Calculated results with some random noise added

Q: What does approximate DFT-HSE06 give for C on Ge's site next to P on Ge's site in diamond-cubic Ge (space group Fd-3m)?
A: The transition level above valence band (0/-1) is 0.74 eV.

Task: estimate the approximate DFT-HSE06 result for the V_O–V_O complex in o-hafnia (space group Pca21, orthorhombic).
Answer: transition level above valence band (0/-2) 5.18 eV

Q: What does approximate DFT-HSE06 give for the Sn_Si–Cu_i complex in alpha-quartz silica (space group P3221, trigonal) (remark: the host may rearrange around Sn_Si–Cu_i(-1))?
A: The transition level above valence band (+1/-1) is 4.8 eV.

Q: What does approximate DFT-HSE06 give for the V_Ge defect in zinc-blende Si0.5Ge0.5 (ordered alloy structure) (remark: v_Ge(+1) can rearrange into a lower defect; v_Ge(0) can rearrange into a lower defect; at or just beyond a band edge in HSE06)?
A: The transition level above valence band (+1/0) is 0.07 eV.

Task: estimate the approximate DFT-HSE06 result for the Mg_Si–Sc_Si complex in 4H-silicon carbide.
Answer: transition level above valence band (-2/-3) 1.75 eV

Task: estimate the approximate DFT-HSE06 result for the Mg_Al–N_O complex in α-aluminum oxide (space group R-3c, rhombohedral).
Answer: transition level above valence band (0/-1) 1.76 eV

Q: What does approximate DFT-HSE06 give for the Sr_Hf–Ta_Hf complex in monoclinic ordered Hf0.5Zr0.5O2 (space group Pc, monoclinic) (ordered alloy structure) (remark: some electrons of Sr_Hf–Ta_Hf(-5) may be the host's own; Sr_Hf–Ta_Hf(-5) may not be converged; Sr_Hf–Ta_Hf(-6) can rearrange into a lower defect; some electrons of Sr_Hf–Ta_Hf(-6) may be the host's own; Sr_Hf–Ta_Hf(-6) may not be converged)?
A: The transition level above valence band (-5/-6) is 6.63 eV.

Task: estimate the approximate DFT-HSE06 result for Ca on Zr's site next to Y on Zr's site in monoclinic ZrO2 (space group P21/c) (remark: the host may rearrange around Ca_Zr–Y_Zr(-1)).
Answer: transition level above valence band (-1/-3) 1.3 eV

Q: What does approximate DFT-HSE06 give for the V_La–H_i complex in rhombohedral LAO (remark: the host may rearrange around v_La–H_i(+1); the host may rearrange around v_La–H_i(0))?
A: The transition level above valence band (+1/0) is 0.36 eV.

Task: estimate the approximate DFT-HSE06 result for the Li_Ga–Zn_Ga complex in β-gallium(III) oxide (space group C2/m, monoclinic).
Answer: transition level above valence band (0/-1) 1.71 eV

Task: estimate the approximate DFT-HSE06 result for the Cu_Zn–Li_i complex in wurtzite zinc oxide (space group P63mc, hexagonal).
Answer: transition level above valence band (+1/0) 1.63 eV

Task: estimate the approximate DFT-HSE06 result for the V_Ga defect in wurtzite gallium nitride.
Answer: transition level above valence band (-1/-2) 1.63 eV